ThSc [#2] / ML-r2SCAN+rVV10 / estimated electronic band gap Eg with SOC included 0.00 eV
Ba₅PdZr₄O₁₄ [#83] / ML-HSE06 hybrid DFT / estimated electronic band gap Eg with SOC included 3.17 eV
YCu₃ [#225] / ML-r2SCAN meta-GGA / estimated electronic band gap Eg with SOC included 0.00 eV
Sn₅H₅Br₅O [#176] / ML-HSE06 hybrid DFT / estimated electronic band gap Eg with SOC included 2.91 eV